Zn3In2Se6 (space group R3), platinum dopant on a selenium site (Pt_Se) / ML-r2SCAN+rVV10 with HSE06 band edges (remark: further charges may be stable) / (0/−) CTL above the VBM: 1.37 eV
Sr5In6O14 (space group Cmc21), (130) surface / ML-DFT (r2SCAN) / ionisation energy: 4.58 eV
Sb(0001)/Ga2AsP(001) [zincblende (100)] stack / ML-r2SCAN+rVV10 (remark: this method failed a lab check) / work of separation: 0.55 J m⁻²
AuCu3 on GaN(000-1) / ML-DFT (r2SCAN) / specific interfacial energy: 1.50 J m⁻²
GaP(110)/InP(111)B stack / ML-r2SCAN+rVV10 (remark: this method failed a lab check) / work of separation: 1.04 J m⁻²
Ca9ZrSi4O19 (space group P2/m) / ML-DFT (r2SCAN) / average linear thermal expansion coefficient at 300 K: 9.2 10⁻⁶/K
melt-quenched amorphous (Al2O3)0.388(Sc2O3)0.336(HfO2)0.276 / ML-DFT (r2SCAN) (remark: a learned potential made the glass) / static relative permittivity ε_r: 14.7
amorphous Si75Y15Ta10 oxide / ML-DFT (r2SCAN) (remark: a learned potential made the glass) / estimated band gap including tail states: 4.29 eV
melt-quenched amorphous Hf29Zr16N24H31 (2.713 g/cm3) / ML-r2SCAN+rVV10 (remark: a learned potential made the glass) / per-atom formation energy: -1.00 eV atom⁻¹
Hf2Ni2Pd (space group P4/mbm), (201) surface / ML-DFT (r2SCAN) / E_ads(S) from r2SCAN: -2.94 eV
Rb3Au2TlSb2 (space group Pm) / ML-hybrid DFT (HSE06) / estimated bandgap energy: 0.94 eV
TlScTiF6 (space group Imma) / ML-r2SCAN+U / ΔH_f: -3.52 eV atom⁻¹